Cs₂GeSe₄ [C2/m], 300 K; ML-r2SCAN+rVV10; lattice thermal conductivity without isotope scattering: 0.50 W m-1 K-1
Hf₂Sc₂Al₆TeO₁₉ [P1], 300 K; ML-r²SCAN; lattice thermal conductivity without isotope scattering: 8.3 W m-1 K-1
Ba₃Lu₆Mg₇As₄Se₁₅O₁₄ [Pnma], temperature: 300; ML-r²SCAN; average LTC at 300 K excluding isotope scattering, from r2SCAN Boltzmann transport calculations: 1.02 W m-1 K-1
Fe₂InSnO₆ [P1], 300 K; ML-r2SCAN+U; lattice thermal conductivity without isotope scattering: 8.5 W m-1 K-1
LiCd₂AlSe₄ [I4̄2m], 300 K; ML-r2SCAN+rVV10; lattice thermal conductivity without isotope scattering: 4.8 W m-1 K-1
LaTaN₃ [Fmmm]; ML-r²SCAN; average LTC at 300 K excluding isotope scattering, from r2SCAN Boltzmann transport calculations: 6.1 W m-1 K-1
BiInWO₆ [P3̄1c]; ML-r²SCAN; average LTC at 300 K excluding isotope scattering, from r2SCAN Boltzmann transport calculations: 1.98 W m-1 K-1
Ca₃Sn₂O₇ [Cmc2₁]; ML-r²SCAN; average LTC at 300 K excluding isotope scattering, from r2SCAN Boltzmann transport calculations: 5.1 W m-1 K-1
Be₂Al₂O₅ [Cmc2₁], temperature: 300; ML-r²SCAN; average LTC at 300 K excluding isotope scattering, from r2SCAN Boltzmann transport calculations: 24.1 W m-1 K-1
Cd₂ScNbO₆ [P2₁/c], 300 K; ML-r²SCAN; lattice thermal conductivity without isotope scattering: 2.96 W m-1 K-1
KZnFe₂PbOF₁₁ [P2₁], 300 K; ML-r2SCAN+U; lattice thermal conductivity without isotope scattering: 1.05 W m-1 K-1
Tl4ThTe4 [C2/m], at 300 K; ML-r2SCAN+rVV10; lattice thermal conductivity without isotope scattering: 0.45 W m-1 K-1
Cs₂LaNdSe₄ [P2/m], 300 K; ML-r²SCAN; lattice thermal conductivity without isotope scattering: 1.78 W m-1 K-1
Na₂HoF₅ [C222], temperature: 300; ML-r²SCAN; average LTC at 300 K excluding isotope scattering, from r2SCAN Boltzmann transport calculations: 1.84 W m-1 K-1
CeTiO₄ [P2/c], 300 K; ML-r²SCAN; lattice thermal conductivity without isotope scattering: 5.3 W m-1 K-1
BaCaTc₂O₈ [P3̄m1], 300 K; ML-r²SCAN; lattice thermal conductivity without isotope scattering: 1.21 W m-1 K-1
YGaOS₂ [Pca2₁], 300 K; ML-r²SCAN; lattice thermal conductivity without isotope scattering: 6.4 W m-1 K-1
Si9Te12Mo7W2 [P-1], at 300 K; ML-r²SCAN; lattice thermal conductivity without isotope scattering: 13.7 W m-1 K-1
Ag₃AuSeS [I2₁3]; ML-r2SCAN+rVV10; average LTC at 300 K excluding isotope scattering, from r2SCAN Boltzmann transport calculations: 0.49 W m-1 K-1
Cs₄Li₂MgHfAs₄ [I4̄2m], temperature: 300; ML-r²SCAN; average LTC at 300 K excluding isotope scattering, from r2SCAN Boltzmann transport calculations: 1.06 W m-1 K-1
Ba₂YGaTe₅ [Cmc2₁]; ML-r2SCAN+rVV10; average LTC at 300 K excluding isotope scattering, from r2SCAN Boltzmann transport calculations: 1.37 W m-1 K-1
Ce₃MgGaS₇ [R3̄], 300 K; ML-r²SCAN; lattice thermal conductivity without isotope scattering: 1.57 W m-1 K-1
Zr₃PbO₈ [P1], temperature: 300; ML-r²SCAN; average LTC at 300 K excluding isotope scattering, from r2SCAN Boltzmann transport calculations: 4.8 W m-1 K-1
Sr4SiSe2 [P63/mmc]; ML-r2SCAN+D4; average LTC at 300 K excluding isotope scattering, from r2SCAN Boltzmann transport calculations: 1.58 W m-1 K-1